Surrogate-model predictions

Q: What does ML-predicted r²SCAN+rVV10 give for RuAl(110) on Al-ended V2AlC(0001) (211 MAX structure) (remark: this method has passed no lab check, and failed one on pairs that react)?
A: The work of interfacial separation per unit area is 4.03 J/m².

Q: What does ML-predicted r²SCAN+rVV10 give for HfN(100) deposited on TeO3(10-11) (remark: this method failed a lab check: work of separation)?
A: The interface separation energy is 6.27 J/m².

Task: estimate the ML-predicted r²SCAN+rVV10 result for YB2(11-20) deposited on CuGaSe2(110) (remark: this method failed a lab check: work of separation).
Answer: interface separation energy 2.05 J/m²

Q: What does ML-predicted r²SCAN+rVV10 give for P42/mnm SnO2(100) on Cmcm CaPtO3(010)?
A: The interface separation energy is 1.65 J/m².

Q: What does ML-predicted r²SCAN+rVV10 give for HfC(100) deposited on LaOBr(001) (remark: this method failed a lab check: work of separation)?
A: The interface separation energy is 0.35 J/m².

Q: What does ML-predicted r²SCAN+rVV10 give for LuMg(110) deposited on BaMg2As2(10-11) (remark: this method failed a lab check: work of separation)?
A: The interface separation energy is 0.96 J/m².

Task: estimate the ML-predicted r²SCAN+rVV10 result for the Cu(001)–ZnWO4(010) interface (remark: this method failed a lab check: a work of adhesion's change between two substrates).
Answer: work of interfacial separation per unit area 0.92 J/m²

Q: What does ML-predicted r²SCAN+rVV10 give for Cmcm ScSi(001) on I4/mcm Mo5Si3(100)?
A: The interface separation energy is 3.18 J/m².